Machine-learning estimates, not calculations

- Co2Si(101) on a VIr3(110) substrate: estimated r²SCAN+rVV10 work of separation per unit area 5.36 J m⁻²
- GaO2H(100) on a Li2CeN2(0001) substrate: estimated r²SCAN+rVV10 work of separation per unit area 0.81 J m⁻²
- Nb2C(100) on an AlB2-type YSi2(10-11) substrate: estimated r²SCAN+rVV10 work of separation per unit area 2.81 J m⁻²
- ZrRh3(110) on a FeCo(110) substrate: estimated r²SCAN+rVV10 work of separation per unit area 4.4 J m⁻²